Formula, Symmetry, Method, Rigidity modulus [GPa]
KO2Tl, No. 194, ML-r2SCAN+rVV10, 37.1
F3KMn, No. 7, ML-r2SCAN+U, 23.6
Nb6Al2Cu, I4/mcm, ML-r²SCAN, 71
Ag2AuCaLa4, No. 187, ML-r²SCAN, 12.3